Au(111) (Fm-3m) on top of BaZnO2(01-12) (P3121); ML-r2SCAN+rVV10 (remark: this method failed a lab check); work of separation: 1.14 J m-2
CaF2(111) (Fm-3m) on top of KPrO2(10-14) (R-3m); ML-r2SCAN+rVV10 (remark: this method failed a lab check); work of separation: 0.51 J m-2